# Machine-learning estimates for real and hypothetical materials (not calculations)

We ran ML-r2SCAN with HSE06 band edges on a P-for-Si substitution in ordered BeSn0.5Si0.5As2 in I-4 (defect formation energy minimized over growth conditions) (remark: further charges may be stable) and found that its formation energy with the Fermi level at midgap is 1.06 eV. We ran ML-r2SCAN+rVV10 with HSE06 band edges on Ga on O's site in BaBi2O4 in C2/m (in the growth that favours it most) (remark: further charges may be stable) and found that its formation energy with the Fermi level at midgap is 3.12 eV. We ran ML-r2SCAN with HSE06 band edges on a Mg antisite on the B site in Mg2TiO2(BO3) in Pbam (defect formation energy minimized over growth conditions) (remark: further charges may be stable) and found that its formation energy with the Fermi level at midgap is 1.53 eV. When a Ba-for-La substitution in La2NHCl2 in Ibam is calculated with an ML model of the study of a defect (r2SCAN, against HSE06's band edges) (remark: further charges may be stable), the defect formation energy at mid-gap under the most favorable growth conditions is 1.69 eV. We ran an ML model of the study of a defect (r2SCAN, against HSE06's band edges, with one trapped carrier's self-interaction removed) on a Si-for-Ga substitution in ordered Ga0.125Al0.875N in Cm (remark: further charges may be stable) and found that its defect formation energy at mid-gap under the most favorable growth conditions is -0.29 eV. We ran ML-r2SCAN with HSE06 band edges on a Nd-for-Zn substitution in Cu2ZnSiS4 in I-42m (defect formation energy minimized over growth conditions) (remark: further charges may be stable) and found that its formation energy with the Fermi level at midgap is 2.11 eV. We ran an ML model of the study of a defect (r2SCAN, against HSE06's band edges) on a Ru-for-Sc substitution in Sc2TiO5 in Cmc21 (remark: further charges may be stable) and found that its defect formation energy at mid-gap under the most favorable growth conditions is 0.68 eV. We ran ML-r2SCAN+rVV10 with HSE06 band edges on a Zn-for-Ge substitution in K2GeSe3 in P-1 (defect formation energy minimized over growth conditions) (remark: further charges may be stable) and found that its formation energy with the Fermi level at midgap is 1.01 eV. We ran ML-r2SCAN with HSE06 band edges on a C-for-S substitution in changchengite (BiIrS) (defect formation energy minimized over growth conditions) (remark: further charges may be stable) and found that its formation energy with the Fermi level at midgap is 3.94 eV. When an interstitial H atom in Ti3SnO8 in P2 is calculated with an ML model of the study of a defect (r2SCAN, against HSE06's band edges, with one trapped carrier's self-interaction removed) (remark: further charges may be stable), the defect formation energy at mid-gap under the most favorable growth conditions is -0.56 eV. When an I-for-Te substitution in GaTe in P63/mmc (defect formation energy minimized over growth conditions) is calculated with ML-r2SCAN+rVV10 with HSE06 band edges (remark: further charges may be stable), the formation energy with the Fermi level at midgap is 1.19 eV. We ran ML-r2SCAN+rVV10 with HSE06 band edges on the S vacancy in ordered Sn0.5Ge0.5S in Pnma (defect formation energy minimized over growth conditions) (remark: further charges may be stable) and found that its formation energy with the Fermi level at midgap is 1.60 eV. When interstitial Cu in MgMo2O7 in P21/c is calculated with an ML model of the study of a defect (r2SCAN, against HSE06's band edges) (remark: further charges may be stable), the defect formation energy at mid-gap under the most favorable growth conditions is 0.56 eV. When a Sn-for-Cu substitution in Cu2CdSTeSe3 in Cm (defect formation energy minimized over growth conditions) is calculated with ML-r2SCAN+rVV10 with HSE06 band edges (remark: further charges may be stable), the formation energy with the Fermi level at midgap is 1.59 eV. We ran ML-r2SCAN with HSE06 band edges on a Mg antisite on the Sn site in Ca2Mg6SnP6 in P21/c (defect formation energy minimized over growth conditions) (remark: further charges may be stable) and found that its formation energy with the Fermi level at midgap is 0.24 eV. When the Ag vacancy in Ag2HgGeS4 in I-42m (defect formation energy minimized over growth conditions) is calculated with ML-r2SCAN with HSE06 band edges (remark: further charges may be stable), the formation energy with the Fermi level at midgap is 0.36 eV. We ran an ML model of the study of a defect (r2SCAN, against HSE06's band edges) on In on Hf's site in Sr2HfO4 in I4/mmm (remark: further charges may be stable) and found that its defect formation energy at mid-gap under the most favorable growth conditions is -0.42 eV. We ran an ML model of the study of a defect (r2SCAN+rVV10, against HSE06's band edges) on a Zn-for-Ge substitution in GeS2 in P21/c (remark: further charges may be stable) and found that its defect formation energy at mid-gap under the most favorable growth conditions is 1.59 eV. We ran an ML model of the study of a defect (r2SCAN, against HSE06's band edges) on an As-for-P substitution in Cu2P7 in C2/m (remark: further charges may be stable) and found that its defect formation energy at mid-gap under the most favorable growth conditions is 0.05 eV. When a Eu-for-Li substitution in LiSrAlN2 in P21/c is calculated with an ML model of the study of a defect (r2SCAN, against HSE06's band edges, with one trapped carrier's self-interaction removed) (remark: further charges may be stable), the defect formation energy at mid-gap under the most favorable growth conditions is 1.78 eV. When a Si-for-As substitution in Mg2AlAsN4 in P21/c is calculated with an ML model of the study of a defect (r2SCAN, against HSE06's band edges, with one trapped carrier's self-interaction removed) (remark: further charges may be stable), the defect formation energy at mid-gap under the most favorable growth conditions is 0.77 eV. We ran ML-r2SCAN with HSE06 band edges on an O interstitial in Sr4Nb2O9 in P63/m (defect formation energy minimized over growth conditions) (remark: further charges may be stable) and found that its formation energy with the Fermi level at midgap is 0.74 eV. When an As-for-Te substitution in InGa2Te3 in C2/m (defect formation energy minimized over growth conditions) is calculated with ML-r2SCAN+rVV10 with HSE06 band edges (remark: further charges may be stable), the formation energy with the Fermi level at midgap is 0.40 eV. We ran ML-r2SCAN+rVV10 with HSE06 band edges on a Ba interstitial in Ba3P2S8 in P21/c (defect formation energy minimized over growth conditions) (remark: further charges may be stable) and found that its formation energy with the Fermi level at midgap is 3.64 eV. When the Sb vacancy in ordered Ba0.125Ca0.875NaSb0.875As0.125 in P-1 (defect formation energy minimized over growth conditions) is calculated with ML-r2SCAN with HSE06 band edges (remark: further charges may be stable), the formation energy with the Fermi level at midgap is 1.18 eV. We ran ML-r2SCAN with HSE06 band edges on an Al-for-Be substitution in BeGeO3 in R-3 (defect formation energy minimized over growth conditions) (remark: further charges may be stable) and found that its formation energy with the Fermi level at midgap is 0.08 eV. When interstitial Ag in HoSeBr in Pmmn is calculated with an ML model of the study of a defect (r2SCAN+rVV10, against HSE06's band edges) (remark: further charges may be stable), the defect formation energy at mid-gap under the most favorable growth conditions is 0.41 eV. When a C-for-O substitution in MgV2O6 in C2/m (defect formation energy minimized over growth conditions) is calculated with ML-r2SCAN with HSE06 band edges (remark: further charges may be stable), the formation energy with the Fermi level at midgap is 4.64 eV. When the Se vacancy in ordered YBeAl0.5Ga0.5Se4 in P63/m (defect formation energy minimized over growth conditions) is calculated with ML-r2SCAN+rVV10 with HSE06 band edges (remark: further charges may be stable), the formation energy with the Fermi level at midgap is 1.78 eV. When a Cd interstitial in ordered CdSn0.5Si0.5P2 in I-4 (defect formation energy minimized over growth conditions) is calculated with ML-r2SCAN+rVV10 with HSE06 band edges (remark: further charges may be stable), the formation energy with the Fermi level at midgap is 2.64 eV. When a N-for-Se substitution in Y2Se3 in Fddd (defect formation energy minimized over growth conditions) is calculated with ML-r2SCAN+rVV10 with HSE06 band edges (remark: further charges may be stable), the formation energy with the Fermi level at midgap is 1.58 eV. When a Mn-for-Zn substitution in ordered ZnTe0.25S0.75 in R3m (defect formation energy minimized over growth conditions) is calculated with ML-r2SCAN+rVV10 with HSE06 band edges (remark: further charges may be stable), the formation energy with the Fermi level at midgap is -0.16 eV.